Crystal  Symmetry  Method  Formation enthalpy with spin-orbit coupling [eV atom⁻¹]
Ti-Rh-In compound Ti$_{6}$Rh$_{2}$In  C2/m  ML-r²SCAN  -0.43
Y-Pd-In compound Y$_{3}$PdIn$_{3}$  C2/m  ML-r²SCAN  -0.72
Ta5Ti3Cr3Rh24  Cmcm  ML-r²SCAN  -0.54
Au-Ga compound Au$_{5}$Ga  C2/m  ML-r²SCAN  -0.03
Mg$_{2}$Pd$_{4}$Sn$_{3}$Sb (magnesium palladium tin antimonide)  P$\bar{4}$m2  ML-r²SCAN  -0.44
PbFe$_{3}$O(VO$_{4}$)$_{3}$  P2$_{1}$/m  ML-r²SCAN+U  -2.07
RbAuGeSe3  C2/m  ML-r²SCAN+rVV10  -0.59
Na2AuH4  I4/mmm  ML-r²SCAN  -0.20
Al-Pt-Au compound Al$_{4}$PtAu$_{4}$  I4/mmm  ML-r²SCAN  -0.46
Li2HgGeTe4  I-42m  ML-r²SCAN+rVV10  -0.46
Na3VTe2Se2  Fmm2  ML-r²SCAN+rVV10  -0.90
Ti$_{8}$PdAuS$_{16}$ (titanium palladium gold sulfide)  Pmn2$_{1}$  ML-r²SCAN  -1.37